Estimates, from a fitted model

For each compound: ML-estimated band gap [electron-volts]; ML-estimated room-temperature thermal conductivity [W/(m K)]; ML-estimated mean atomic volume [Å³/atom]; ML-estimated thermal expansion coefficient [10⁻⁶/K]; ML-estimated bulk modulus B [GPa]
LiCl<sub>0.2</sub>Br<sub>0.8</sub>O<sub>3</sub>, 5.7 1.26 13.6 41 30.0
Cs<sub>2</sub>Cd(SnSe<sub>3</sub>)<sub>2</sub>, 2.0 0.51 34 20 16.3
Cd<sub>2</sub>Ga<sub>2</sub>Se<sub>5</sub>, 2.1 1.79 25 10 43.5
BaSr(SeO<sub>4</sub>)<sub>2</sub>, 5.0 1.92 15.0 17 53
Cs<sub>3</sub>Bi<sub>0.64</sub>Sb<sub>1.36</sub>Br<sub>9</sub> (P-3m1), 2.4 0.258 38 34 13.5
Na<sub>3</sub>As<sub>0.25</sub>Sb<sub>0.75</sub>S<sub>4</sub>, 2.8 1.03 23 32 23.5
BaLa<sub>2</sub>CdS<sub>5</sub>, 2.6 0.97 25 15 58
Cd<sub>0.12</sub>Zn<sub>0.88</sub>S, 3.4 5.9 20 7.0 74
K<sub>3</sub>SnP<sub>2</sub>, 1.2 1.34 31 28 20.8
Sr<sub>2</sub>TeZn<sub>0.62</sub>Ni<sub>0.38</sub>S<sub>6</sub>, 1.9 0.80 24 16 40.1
Ba<sub>2</sub>V<sub>2</sub>CdO<sub>8</sub>, 3.3 1.74 15.1 12 77
SrAlSnH, 0.54 3.87 23 16 40.2
As<sub>5</sub>AuC<sub>2</sub>S, 1.5 2.50 22 18 23.2
Bi<sub>4</sub>Sn<sub>7</sub>Se<sub>13</sub> (C2/m), 0.44 0.68 28 16 40.7
Ga<sub>0.68</sub>In<sub>0.32</sub>As<sub>0.7</sub>P<sub>0.3</sub>, 1.4 6.1 23 6.4 73
Bi2Sb2O3Se3, 0.9 0.97 21 17 65
ZrGeAg<sub>2</sub>S<sub>4</sub>, 1.7 0.64 21 12 53
ZnIn<sub>2</sub>O<sub>4</sub>, 3.1 12.4 12.6 7.5 168
SnTe<sub>0.8</sub>Se<sub>0.2</sub>, 0.21 1.56 31 19 40.7
KP3(SeO6)2, 4.9 1.97 13.8 24 32.6
K<sub>2</sub>Sn<sub>0.6</sub>Ge<sub>0.4</sub>Au<sub>2</sub>S<sub>4</sub>, 2.7 0.70 26 28 17.9
NaLuTe2, 2.3 1.84 31 19 32.7
Sn<sub>2</sub>Sb<sub>2</sub>Cu<sub>2</sub>Se<sub>3</sub>, 0.77 1.49 25 12 46.9
Sc<sub>6</sub>GaCuTe<sub>5</sub>Se<sub>5</sub>, 0.61 1.29 26 11 50
Cd<sub>2</sub>ZnHg<sub>2</sub>S<sub>5</sub> (I-4m2), 1.6 1.23 24 4.2 60
Ba<sub>0.6</sub>Sr<sub>1.4</sub>H<sub>3</sub>I, 3.0 1.70 21 20 28.9
Sn(GaS2)2, 2.5 1.34 23 12 31.0
Ba2P7Br, 2.1 1.43 26 17 28.5
AlSb<sub>0.01</sub>As<sub>0.99</sub>, 2.1 49.4 23 4.2 74
PbTe<sub>0.9</sub>S<sub>0.1</sub>, 0.31 1.51 33 21 41.8
Er<sub>1.88</sub>In<sub>0.12</sub>SO<sub>2</sub>, 4.3 5.3 15.9 10 128
CePrSe<sub>3</sub>, 1.1 0.92 27 14 71